# Surrogate-model predictions for known or invented materials

At the ML-r²SCAN level, Sc3Cu4Mn7 (C2/m) shows a resistivity scaling figure of merit ρλ for the best axis of 20.0 ×10⁻¹⁶ Ω m².
At the ML-r²SCAN level, Sc2Mg3Ca3 (P1) shows a resistivity scaling figure of merit ρλ for the best axis of 20.1 ×10⁻¹⁶ Ω m².
According to ML-r²SCAN, Ba3Co12Bi (Cm) has a resistivity scaling figure of merit ρλ for the best axis of 19.3 ×10⁻¹⁶ Ω m².
At the ML-r²SCAN level, Ti4Mn3Nb3Ni2 (P63/mmc) shows a resistivity scaling figure of merit ρλ for the best axis of 19.1 ×10⁻¹⁶ Ω m².
According to ML-r²SCAN, La4Sm4ZnBiAs5 (P4/mmm) has a resistivity scaling figure of merit ρλ for the best axis of 29.1 ×10⁻¹⁶ Ω m².
At the ML-r²SCAN level, Pd2ScSb (P4/mmm) shows a resistivity scaling figure of merit ρλ for the best axis of 15.3 ×10⁻¹⁶ Ω m².
At the ML-r²SCAN level, Sr6ZnAl2 (Immm) shows a resistivity scaling figure of merit ρλ for the best axis of 35.7 ×10⁻¹⁶ Ω m².
At the ML-r²SCAN level, DyIr2Be2N (I4/mmm) shows a resistivity scaling figure of merit ρλ for the best axis of 11.3 ×10⁻¹⁶ Ω m².